Machine-learning estimates, not calculations

Crystal & Theory & Remark & W$_{sep}$ [J/m^2] \\
\hline
Si-terminated La$_2$SiO$_5$(010)–Au(001) interface & surrogate r²SCAN+rVV10 & this method failed a lab check: a work of adhesion's change between two substrates & 0.7 \\
cubic ScS(100) covered by fluorite-type NiSi$_2$(110) & surrogate r²SCAN+rVV10 & - & 1.5 \\
cubic BeSe(110) covered by hexagonal Nb$_3$Te$_4$(10$\bar{1}$0) & surrogate r²SCAN+rVV10 & this method failed a lab check: work of separation & 1 \\
Im-3m Nb(110) on R-3c Ni3C(10-14) & surrogate r²SCAN+rVV10 & - & 5 \\
tetragonal Ca$_2$ZnN$_2$(001) covered by monoclinic ZnV$_2$O$_6$(10$\bar{1}$) & surrogate r²SCAN+rVV10 & - & 1.1 \\
Cmcm Nb2B3(111) on Fm-3m Cu(111) & surrogate r²SCAN+rVV10 & - & 3.1 \\
monoclinic MgWO$_4$(110) covered by hexagonal Ti$_5$Si$_3$(10$\bar{1}$0) & surrogate r²SCAN+rVV10 & this method failed a lab check: work of separation & 2.8 \\
orthorhombic BaTiO$_3$(010) covered by cubic CeO$_2$(110) & surrogate r²SCAN+rVV10 & - & 1.4 \\